Learned estimates of DFT results for possibly hypothetical materials

ML-r2SCAN+rVV10 with HSE06 band edges run on orthorhombic SrN6(011) with a tetragonal WSi2(001) overlayer (remark: this method failed a lab check) finished: electron barrier = 1.92 eV
ML-r2SCAN+rVV10 run on α-Ti3SiC2(0001)/c-BN(110) junction (remark: this method failed a lab check) finished: work of separation = 3.32 J/m²
ML-HSE06 run on AsLi60Nb11O60 (C2/m) finished: predicted band gap = 4.82 eV
ML-HSEsol run on rhodium tin sulfide (Rh4SnS8) (R3m) (remark: without LO-TO splitting) finished: highest zone-center phonon = 413 cm⁻¹